Ag2Al2SSe3 (space group C2) by ML-HSE06 hybrid DFT -> refractive index n 2.38
CaZrWO₆ (space group P312) by ML-r2SCAN meta-GGA -> refractive index n 2.03
Ag₂GeSe₂O (space group Cmc2₁) by ML-HSE06 hybrid DFT -> refractive index n 2.51
Dy₃ONSe₂ (space group C2/m) by ML-HSE06 hybrid DFT -> refractive index n 2.40
AuAlTe₂ (space group R3̄m) by ML-HSE06 hybrid DFT -> refractive index n 2.94
ordered In₀.₅Al₀.₅Se (space group I4̄2d) by ML-r2SCAN+rVV10 and HSE06 -> refractive index n 2.79
Na₂LiScF₆ (space group P2₁/c) by ML-r2SCAN meta-GGA -> refractive index n 1.444
BaY3ZnSb3O12 (space group Immm) by ML-HSE06 hybrid DFT -> refractive index n 2.14
Mg₂HgCdTe₄ (space group I4̄2m) by ML-HSE06 hybrid DFT -> refractive index n 2.57
SrZnSeO (space group P1) by ML-HSE06 hybrid DFT -> refractive index n 2.11
CdFe₂Se₃ (space group Cc) by ML-HSE06 hybrid DFT -> refractive index n 2.59
CdFe₂Te₄ (space group Pmn2₁) by ML-r2SCAN, of the electrons alone, at long wavelengths -> refractive index n 3.38
Sc2RuPtSb2 (space group I-42d) by ML-r2SCAN meta-GGA -> refractive index n 4.06
KTaSi₃O₉ (space group P6̄c2) by ML-HSE06 hybrid DFT -> refractive index n 1.630
tricesium bismuthide (Cs₃Bi) (space group P6₃/mmc) by ML-r2SCAN and r2SCAN+rVV10 -> refractive index n 2.71
Na₃Ca₂Pa₃P₁₄ (space group P6₃mc) by ML-r2SCANh, of the electrons alone, at long wavelengths -> refractive index n 3.07